Neural-network predictions for possibly hypothetical materials:

a-Zn25.2In12.6Ga7.2O55
functional: ML-r2SCAN+rVV10
remark: a learned potential made the glass
material density: 5.94 g/cm³

cobalt-barium-boron amorphous alloy (72 at.% Co, 13 at.% Ba and 15 at.% B)
functional: ML-r²SCAN
remark: a learned potential made the glass
material density: 7.01 g/cm³

a-In14.3Sn13.6Zr7.9O64.3
functional: ML-r2SCAN+rVV10
remark: a learned potential made the glass
material density: 6.42 g/cm³

amorphous La85Y15 oxynitride with 60% N
functional: ML-r2SCAN+rVV10
remark: a learned potential made the glass
material density: 5.91 g/cm³

amorphous germanium-silicon-tellurium-selenium (49 at.% Ge, 9 at.% Si, 5 at.% Te and 37 at.% Se)
functional: ML-r2SCAN+rVV10
remark: a learned potential made the glass
material density: 4.67 g/cm³

amorphous calcium-antimony-carbon-selenium (12 at.% Ca, 39 at.% Sb, 13 at.% C and 36 at.% Se)
functional: ML-r2SCAN+rVV10
remark: a learned potential made the glass
material density: 4.96 g/cm³

a-Si24.9Zn19.6O27.8N27.8
functional: ML-r2SCAN+rVV10
remark: a learned potential made the glass
material density: 3.72 g/cm³

amorphous La36Mg27Zr26Hf11 oxide
functional: ML-r2SCAN+rVV10
remark: a learned potential made the glass
material density: 5.84 g/cm³

a-Hf25.7Y14.4O33.5N26.3
functional: ML-r2SCAN+rVV10
remark: a learned potential made the glass
material density: 8.16 g/cm³

amorphous Ge11As15Ga4Te70
functional: ML-r2SCAN+rVV10
remark: a learned potential made the glass
material density: 5.41 g/cm³

a-Hf30.4Zr5.4O49.4N14.8
functional: ML-r2SCAN+rVV10
remark: a learned potential made the glass
material density: 9.20 g/cm³

amorphous In49Yb32Al19 oxynitride with 50% N
functional: ML-r2SCAN+rVV10
remark: a learned potential made the glass
material density: 6.73 g/cm³

amorphous lanthanum-tellurium-sulfur (20 at.% La, 14 at.% Te and 66 at.% S)
functional: ML-r2SCAN+rVV10
remark: a learned potential made the glass
material density: 4.27 g/cm³

a-Hf0.61Al0.33Ta0.06O1.865
functional: ML-r2SCAN+rVV10
remark: a learned potential made the glass
material density: 7.81 g/cm³

iron-cobalt-aluminum-boron amorphous alloy (38 at.% Fe, 25 at.% Co, 14 at.% Al and 23 at.% B)
functional: ML-r²SCAN
remark: a learned potential made the glass
material density: 6.78 g/cm³

amorphous Co62Ga19Ni19
functional: ML-r²SCAN
remark: a learned potential made the glass
material density: 8.76 g/cm³